Estimated by a model fitted to DFT

crystal & method & remark & work of separation [J m⁻²] \\
\hline
Zr(0001)–Sr-terminated SrHfO₃(010) (orthorhombic perovskite type) interface & surrogate r²SCAN+rVV10 & this method failed a lab check: a work of adhesion's change between two substrates & 1.6 \\
P4/mmm MnGa(001) on Pm-3m SrTiO3(100) & surrogate r²SCAN+rVV10 & this method failed a lab check: work of separation & 2.5 \\